Estimated by a model fitted to DFT

1. Fm-3m Cu(100) on I4/m Hf5Te4(110): ML-predicted r²SCAN+rVV10 work of separation (WoS) 1.8 J/m^2
2. Fm-3m Al(100) on Pm-3m TmIn3(100): ML-predicted r²SCAN+rVV10 work of separation (WoS) 1.8 J/m^2